Estimated by a model fitted to DFT

{"compound": "cubic Cu₂O(111)/trigonal MgBe₂N₂(0001)", "method": "ML-r2SCAN+rVV10", "work of separation W_sep [J m-2]": 1.54}
{"compound": "monoclinic CuAl(001)/tetragonal Pb₂ZrTiO₆(110) [perovskite (100)]", "method": "ML-r2SCAN+rVV10", "remark": "this method failed a lab check: work of separation", "work of separation W_sep [J m-2]": 2.03}
{"compound": "R-3m Sb(0001) on Fm-3m Al(110)", "method": "ML-r2SCAN+rVV10", "work of separation W_sep [J m-2]": 0.71}
{"compound": "I4/mcm Nb5Ge3(110) on Pbcn Mo2C(010)", "method": "ML-r2SCAN+rVV10", "work of separation W_sep [J m-2]": 4.83}
{"compound": "orthorhombic BaCu₄S₃(011)/rhombohedral Al₂O₃(0001)", "method": "ML-r2SCAN+rVV10", "work of separation W_sep [J m-2]": 0.89}
{"compound": "P6/mmm ThIr5(11-21) on Fm-3m Au(110)", "method": "ML-r2SCAN+rVV10", "work of separation W_sep [J m-2]": 3.27}
{"compound": "Zn(0001) on Bi2O3(−101) (bismite structure)", "method": "ML-r2SCAN+rVV10", "remark": "this method failed a lab check: a work of adhesion's change between two substrates", "work of separation W_sep [J m-2]": 0.66}
{"compound": "tetragonal IrO₂(100)/orthorhombic BaAg₂(011)", "method": "ML-r2SCAN+rVV10", "work of separation W_sep [J m-2]": 2.34}
{"compound": "hexagonal HfB₂(101̄1)/hexagonal Hf₂S(0001)", "method": "ML-r2SCAN+rVV10", "work of separation W_sep [J m-2]": 4.34}
{"compound": "hexagonal SrAgP(0001)/cubic CuBr(111)A", "method": "ML-r2SCAN+rVV10", "work of separation W_sep [J m-2]": 1.5}
{"compound": "Pnma CsPbBr3(010) on R-3m KHoS2(10-14)", "method": "ML-r2SCAN+rVV10", "work of separation W_sep [J m-2]": 0.65}
{"compound": "cubic Fe(111)/hexagonal Mg(0001)", "method": "ML-r2SCAN+rVV10", "work of separation W_sep [J m-2]": 2.5}
{"compound": "cubic TmTl(111)/orthorhombic BaCO₃(100)", "method": "ML-r2SCAN+rVV10", "remark": "this method failed a lab check: work of separation", "work of separation W_sep [J m-2]": 1.33}
{"compound": "Pm-3m FeNi3(111) on Pm-3m LuPd(100)", "method": "ML-r2SCAN+rVV10", "work of separation W_sep [J m-2]": 3.92}
{"compound": "cubic Mo₃Si(110)/cubic PtAl(110)", "method": "ML-r2SCAN+rVV10", "work of separation W_sep [J m-2]": 4.8}
{"compound": "hexagonal NiSb(101̄0)/orthorhombic ZrGe₂(001)", "method": "ML-r2SCAN+rVV10", "work of separation W_sep [J m-2]": 1.32}
{"compound": "cubic Au(111)/tetragonal BaO₂(001)", "method": "ML-r2SCAN+rVV10", "remark": "this method failed a lab check: work of separation", "work of separation W_sep [J m-2]": 0.73}
{"compound": "cubic BaNbO₃(111)/cubic Na(111)", "method": "ML-r2SCAN+rVV10", "work of separation W_sep [J m-2]": 1.08}
{"compound": "P-3m1 SnSe2(0001) on Fm-3m NaF(100)", "method": "ML-r2SCAN+rVV10", "work of separation W_sep [J m-2]": 0.23}
{"compound": "TiAl(101) on ZnTiO3(10−14) (ilmenite structure)", "method": "ML-r2SCAN+rVV10", "remark": "this method failed a lab check: a work of adhesion's change between two substrates", "work of separation W_sep [J m-2]": 2.15}
{"compound": "Fm-3m Yb(100) on Fd-3m YIr2(100)", "method": "ML-r2SCAN+rVV10", "work of separation W_sep [J m-2]": 2.99}
{"compound": "tetragonal MoO₂(101)/hexagonal NiSb(101̄0)", "method": "ML-r2SCAN+rVV10", "work of separation W_sep [J m-2]": 1.24}
{"compound": "cubic Cu(111)/cubic YZn(110)", "method": "ML-r2SCAN+rVV10", "work of separation W_sep [J m-2]": 2.89}
{"compound": "tetragonal Mn₂Au(110)/tetragonal MgF₂(101)", "method": "ML-r2SCAN+rVV10", "remark": "this method failed a lab check: work of separation", "work of separation W_sep [J m-2]": 0.53}